Surrogate-model predictions

Calculations on interstitial Co next to interstitial Cu in monoclinic HfO2 (space group P21/c) with surrogate HSE06 (remark: shallow levels aren't counted) yield a position of the 0/-1 level above the VBM of 4.79 eV. Calculations on Na on C's site next to Zn on Si's site in 4H-SiC with surrogate HSE06 (remark: shallow levels aren't counted) yield a +1/0 thermodynamic level (from VBM) of 1.2 eV. With surrogate HSE06, we obtain for a nearest-neighbor pair of interstitial Li and a C atom occupying an Al site in corundum (Al2O3) (remark: shallow levels aren't counted) a transition level above valence band (-2/-3) of 6.81 eV. With ML-estimated HSE06, we obtain for a complex of a Nb_Al substitution and a Sc_Al substitution in wurtzite AlN (remark: shallow levels aren't counted) a ε(-1/-2) above the valence band maximum of 5.51 eV. Calculations on the As_O-Zn_Ga complex in β-Ga2O3 with surrogate HSE06 (remark: shallow levels aren't counted) yield a thermodynamic charge transition level (0/-1) from the valence band of 2.84 eV. Calculations on the 1NN complex of interstitial Co with the C_i defect in silicon with estimated HSE06 (remark: shallow levels aren't counted) yield a E(0/-1) − E_VBM of 0.87 eV. With ML-predicted HSE06, we obtain for the nearest-neighbour configuration of the K_Ga substitutional defect and a single N atom replacing O in InGaZnO4 (space group P2/m) (an ordered alloy) (remark: shallow levels aren't counted) a transition level above valence band (+2/+1) of 1.56 eV.